Estimated by a model fitted to DFT

Ti(C) diffusing via V(C) carrying total charge -2 in SiC (3C) was studied in surrogate r2SCAN, where its migration energy equals 4.74 eV.
Interstitial O beside a B atom occupying a Hf site in monoclinic HfO2 was studied in surrogate HSE06 (remark: shallow levels aren't counted), where its +2/+1 level, VBM-referenced equals 0.55 eV.
Within ML-HSE06, Si on the Ca sublattice immediately neighbouring the Br-on-F substitution in fluorite CaF2 is found to have a binding energy (positive if they attract) (Br_F(-1) + Si_Ca(-2) → Br_F–Si_Ca(-3)) of 1.6 eV.
A nearest-neighbor pair of Ca on the C site and substitutional Ba on the C sublattice in diamond (C) was studied in surrogate HSE06 (remark: shallow levels aren't counted), where its -1/-2 thermodynamic level (from VBM) equals 4.07 eV.
Y substituting for Ge and As occupying one O site side by side in alpha-quartz GeO2 was studied in ML-estimated HSE06, where its binding energy (positive if they attract) (between neutral defects) equals 2.48 eV.
Within ML-HSE06, Mg on Si's site next to P on O's site in zircon (ZrSiO4) is found to have a binding energy of the complex formed via Mg_Si(-1) + P_O(+5) → Mg_Si–P_O(+4) of 5.13 eV.
C_int^-2 in germanium was studied in ML-r2SCAN, where its kinetic barrier to long-range diffusion equals 0.67 eV.
A complex of a C_Al substitution and sodium replacing an aluminum atom in corundum (Al2O3) was studied in ML-predicted HSE06 (remark: shallow levels aren't counted), where its transition level above valence band (+1/0) equals 1.13 eV.